{"formula": "Ca₂Ni₄GaSn₃", "sg": "P-4m2", "xc": "ML-DFT-r2SCAN", "incompressibility K [GPa]": 88}